Surrogate-model predictions

Calculations on Fm3̄m Rh(111) on top of P4₂/mnm TiO₂(101) with ML-estimated r2SCAN+rVV10 (remark: this method failed a lab check: work of separation) yield a work of separation (WoS) of 1.64 J/m2.
Calculations on P6₃/mmc Ru(0001) on top of Pmmn Cu₃Sn(100) with ML-estimated r2SCAN+rVV10 yield a work of separation (WoS) of 4.09 J/m2.
With ML-estimated r2SCAN+rVV10, we obtain for Fm3̄m PaN(100) on top of Fd3̄m YNi₂(100) a work of separation (WoS) of 3.05 J/m2.
Calculations on Pt(001) on YF3(010) (β-YF3 structure) with ML-estimated r2SCAN+rVV10 (remark: this method failed a lab check: a work of adhesion's change between two substrates) yield an interfacial cleavage energy of 0.45 J/m2.
Calculations on Fd3̄m HfW₂(110) on top of R3̄m Sr₃P₂O₈(011̄2) with ML-estimated r2SCAN+rVV10 (remark: this method failed a lab check: work of separation) yield a work of separation (WoS) of 1.75 J/m2.
With ML-estimated r2SCAN+rVV10, we obtain for Pm3̄m SrMg(111) on top of Fm3̄m PtIn₂(111) a work of separation (WoS) of 1.84 J/m2.
With ML-estimated r2SCAN+rVV10, we obtain for R-3m As(0001) on P3121 Se(10-10) (remark: this method failed a lab check: work of separation) a work of separation (WoS) of 0.31 J/m2.
With ML-estimated r2SCAN+rVV10, we obtain for P63/mmc MoS2(0001) on Pnma BaCO3(001) a work of separation (WoS) of 0.28 J/m2.
Calculations on P3̄m1 Pd₃P₂S₈(0001) on top of Fd3̄m Ge(111) with ML-estimated r2SCAN+rVV10 yield a work of separation (WoS) of 0.38 J/m2.
With ML-estimated r2SCAN+rVV10, we obtain for P4/nmm Ta₂Se(001) on top of I4̄2d AgAlSe₂(103) (remark: this method failed a lab check: work of separation) a work of separation (WoS) of 0.32 J/m2.
With ML-estimated r2SCAN+rVV10, we obtain for P4/mmm NbRu(111) on top of Fm3̄m Au(100) a work of separation (WoS) of 3.54 J/m2.
With ML-estimated r2SCAN+rVV10, we obtain for the BaF₂(110)/TiN(001) interface (remark: this method failed a lab check: a work of adhesion's change between two substrates) an interfacial cleavage energy of 0.58 J/m2.